These calculated values have been blurred a little, so none is exact.

The approximate DFT (r2SCAN) prediction for the transition level above valence band (0/-1) of the vacancy-Zn pair (Va_Ga–Zn_Ga) in zinc-blende GaAs (F-43m, #216) (remark: Zn_Ga–v_Ga(0) can rearrange into a lower defect; the host may rearrange around Zn_Ga–v_Ga(0); the host may rearrange around Zn_Ga–v_Ga(-1); Zn_Ga–v_Ga can rearrange into a lower defect) is 0.64 eV.
For reference, the approximate r2SCAN (VASP, relaxed) shift of the electron barrier for the As-doped a-Ti0.50Si0.50/Si contact (sample 23, dopant on Si site 1 in plane 5, with 4 Si neighbors) is -1.05 eV.
[approximate r2SCAN+rVV10 with HSE06 band edges] The conduction offset (film less substrate) for P63mc AlN(10-10) on P42/mnm SnO2(100) is 3.4 eV.
In this work, the migration barrier (along [0 1 0]) for interstitial vanadium diffusion in Al2O3 (C2/m, #12, θ-phase, q=+2, unpaired electrons: 3) (remark: r2SCAN's barrier changed by +0.36 eV from the smaller supercell to the larger, so it may not be converged in the cell's size; By the program's test, r2SCAN's top is a crossing of two electronic states, and not a smooth saddle) at the approximate hybrid DFT (HSE06) level is 0.60 eV.
Turning to substitutional Ga on Si site 5 (2 Ti and 3 Si neighbours) in plane 1 of the a-Ti0.50Si0.50/Si contact (wide sample 9), the approximate r2SCAN (VASP, unrelaxed, cutoff ev: 500, datasets: semicore) segregation energy from the bulk amounts to about -1.0 eV.
The short answer is that the approximate HSE06+SOC electron barrier from the first layer into the second for a GaAs/Hg0.125Zn0.875S0.6875Se0.3125 heterostructure grown on GaAs(110) (remark: this method failed a lab check: barrier for electrons) is -0.3 eV.
Here the work of separation for the tetragonal InGaAs2(100) [zincblende (110)]/cubic ScNiSb(110) interface is given by approximate r2SCAN+rVV10 as 2.12 J/m².
Based on approximate DFT (r2SCAN), the unrelaxed work of separation for Ti3Tl/a-ZrO2 (remark: a learned potential made the glass) is estimated at about 3.12 J/m².
Next is the Sr-Sr pair (Sr_La–Sr_La) in rhombohedral AlLaO3 (R-3c, #167), where approximate DFT (r2SCAN) puts the lowest energy found relative to the nearest pair (charge -2, 5.36 Å apart) at -0.13 eV.
If approximate r2SCAN+rVV10 is used for the cubic ZnS(110)/cubic ScAuSn(110) interface, the resulting work of separation is 0.98 J/m².
Note that the approximate r2SCAN with HSE06 band edges hole barrier for Ru3Al on amorphous SiO2 (remark: a learned potential made the glass; doubtful) is about 4.46 eV.
Approximate DFT (r2SCAN) free energy of segregation to grain boundaries for Al in Pd at 800 K: about 0.1 eV.
Here the segregation energy per defect for a Σ7(123) GB in Mo with P_i in void 1 and Cl_Mo at the large-volume site is given by approximate DFT (r2SCAN) as -2.10 eV.
The approximate HSE06+SOC electron barrier from the first layer into the second for a Zn0.0625Mg0.9375S0.75Se0.25/Al0.3125Ga0.6875As0.875P0.125 heterostructure grown on Ge(110) (remark: this method failed a lab check: barrier for electrons) is about -0.07 eV.
When the 2D heterostructure GaSe/GeH (remark: this method failed a lab check: barrier for holes) is treated with approximate r2SCAN+rVV10 with HSE06 band edges, the hole barrier from the lower sheet into the upper is 1.29 eV.
The approximate r2SCAN+rVV10 with HSE06 band edges result for the valence offset (film less substrate) of rhombohedral KNdS2(0001) on orthorhombic MgB7(011) (remark: 4f levels left out) is 0.64 eV.
If you need the binding energy (positive if they attract) (between neutral defects) for the Cl-Cl pair (Cl_O–Cl_O) in Cu2O (Pn-3m, #224), approximate hybrid DFT (HSE06) gives 1.45 eV.
